Predictions of a model fitted to DFT for possibly hypothetical materials (not simulated directly)

Compound & Method & Remark & Electron Schottky barrier [eV] \\
\hline
1L BiOI in contact with 1T-TaSe$_2$ & ML-r²SCAN+rVV10 with HSE06 band edges & this method failed a lab check & 0.20 \\
1L WSSe (Se side down) in contact with Cu(111) & ML-r²SCAN+rVV10 with HSE06 band edges & this method failed a lab check & 0.80 \\
1L SnSe in contact with Nb(100) & ML-r²SCAN+rVV10 with HSE06 band edges & this method failed a lab check & 0.67 \\
1L MoS$_2$ in contact with ZrSiTe & ML-r²SCAN+rVV10 with HSE06 band edges & this method failed a lab check & 0.81 \\